Estimates for ideal, clean interfaces

| Formula | Method | Remark | Work of separation [J m⁻²] |
|---|---|---|---|
| P4/mbm Hf3Si2(110) on C2/c Cu6Sn5(100) | estimated r2SCAN+rVV10 | - | 3.54 |
| film of Ti2C (111) [Fd-3m] on TaN (100) [Fm-3m] | estimated r2SCAN+rVV10 | - | 3.96 |
| film of RhSi (110) [P213] on ZrO2 (101) [P42/nmc] | estimated r2SCAN+rVV10 | this method failed a lab check: work of separation | 1.22 |
| ReB2 (11−20) covered by Ga (010) | estimated r2SCAN+rVV10 | this method has passed no lab check, and failed one on pairs that react | 3.13 |
| P63/mmc Pt2Si3(0001) on P63/mmc Sr(0001) | estimated r2SCAN+rVV10 | - | 2.34 |
| film of Dy2O2Te (102) [I4/mmm] on CuBSe2 (110) [I-42d] | estimated r2SCAN+rVV10 | - | 0.62 |
| film of LaVO4 (010) [P21/c] on La2O3 (0001) [P-3m1] | estimated r2SCAN+rVV10 | - | 0.81 |
| P63/mmc Ta2GaC(0001) on R-3m Ba2NF(01-12) | estimated r2SCAN+rVV10 | this method failed a lab check: work of separation | 0.88 |
| Pm-3m LuPd(100) on I-42m Ag2BaGeS4(001) | estimated r2SCAN+rVV10 | this method failed a lab check: work of separation | 2.8 |
| film of PtSi (011) [Pnma] on Al4C3 (0001) [R-3m] | estimated r2SCAN+rVV10 | this method failed a lab check: work of separation | 1.84 |
| film of Se (10-10) [P3121] on DyCl3 (001) [Cmcm] | estimated r2SCAN+rVV10 | - | 0.12 |
| film of K (110) [Im-3m] on SnS2 (0001) [P-3m1] | estimated r2SCAN+rVV10 | this method failed a lab check: work of separation | 0.96 |
| film of Pt2Si (112) [I4/mmm] on Sr2Nb2O7 (010) [Cmc21] | estimated r2SCAN+rVV10 | this method failed a lab check: work of separation | 0.68 |
| film of ZrSiS (001) [P4/nmm] on Bi2SiO5 (100) [Cmc21] | estimated r2SCAN+rVV10 | this method failed a lab check: work of separation | 0.64 |
| SrSnO3 (001) covered by Ta (110) | estimated r2SCAN+rVV10 | this method failed a lab check: a work of adhesion's change between two substrates | 4.07 |
| film of Ir3Si4 (100) [Pnma] on SrMg2Bi2 (10-11) [P-3m1] | estimated r2SCAN+rVV10 | this method failed a lab check: work of separation | 1.21 |